Estimates, from a fitted model

For each compound: ML-estimated E_g [eV]; ML-estimated melting point [K]
AgKTe: 1.5 1091
As3RbS6Tl2: 2.1 674
AsFLa4O8: 4.8 2039
GaP0.57Sb0.43: 1.5 1160
CoN2Si: 2.2 1857
La0.8Gd0.2SbSe2O: 0.9 1316
K2Ga3Cu0.9Ag0.1S6: 2.4 1130
AgAsS3Zn: 2.1 905
O2ScTl: 2.5 1668
Ba3K2S4 (Ibam, #72): 3.5 1574
Ag3SBr0.8I0.2 (Pm-3m, #221): 1.1 892
Na2CrH6SeO10: 3.1 554
Mg3As0.3Sb0.7N: 1.0 1600
CsNb3S2O12: 3.5 1144
Cd0.98In0.02S: 2.5 1646
Ti0.85V0.15O2: 2.2 1920
Ca4ZrPb2O10: 2.9 1934
Sm1.9Ho0.1CuO4: 1.7 2025
Hf0.88Zr0.12O2: 5.5 2715
Rb2Pd0.92Te0.08Cl4: 1.8 731
AlNaO10Se2Te2: 4.1 940
BrEuH2O5: 3.1 787
GeNaNd: 0.31 1417
WAuS2 (P63/mmc): 1.4 1491
GeI7RbSi: 2.3 515
Ba3Tl2Te4: 1.9 1308
BaNa2S4Si: 4.2 1338
Cs2VAg0.99Rb0.01S4: 1.8 1039
HoIO4W: 2.5 1592
SrGa2Si2.85Ge0.15O10: 6.1 1668
Al0.75Ga0.25Sb: 1.3 1126
Cr0.135Ga0.365In0.42Al0.08As: 0.9 1118